TiSe2 contact to 1L-SnO
functional: ML-r²SCAN+rVV10 with HSE06 band edges
remark: this method failed a lab check
electron barrier: 3.02 eV

Ga2AsSb(001) with a Fe3Pt overlayer
functional: ML-r2SCAN
interface energy: 1.54 J/m²

orthorhombic Co2GeHf (#63)
functional: ML-r2SCAN
formation energy: -0.39 eV/atom

rhombohedral F6GeMn (#148), (01-12) surface
functional: ML-r2SCAN
ionization potential: 7.82 eV

monoclinic In3Pd2Si4 (#12)
functional: ML-r2SCAN
bulk modulus: 86 GPa

cubic Al21B6Ge2 (#225), (111) surface
functional: ML-r2SCAN
adsorption energy of O by r2SCAN: -2.15 eV

amorphous Hf51Si43Ti6 oxide
functional: ML-r²SCAN+rVV10
remark: a learned potential made the glass
density: 5.81 g/cm³

crystalline Pt3Nb on amorphous HfO2 with 4.5 O/nm² between them
functional: ML-r2SCAN
remark: a learned potential made the glass; this method failed a lab check
effective work function: 5.22 eV

amorphous Ga55Ag22W16In7 oxide
functional: ML-r²SCAN+rVV10
remark: a learned potential made the glass
formation energy: -1.84 eV/atom

CaTi/amorphous HfSiO4 stack
functional: ML-r2SCAN
remark: a learned potential made the glass; this method failed a lab check
effective work function: 3.67 eV

β-Ga1.75In0.25O3–β-Al0.75In0.5Ga0.75O3 heterointerface, strained to β-Al1.25In0.25Ga0.5O3 (−201)
functional: an ML model of a dielectric-dependent hybrid with spin–orbit coupling
remark: this method failed a lab check
electron barrier from the first layer into the second: 0.23 eV

Li2Tc4O9 (C2/c)
functional: ML-r2SCAN
estimated band gap: 1.17 eV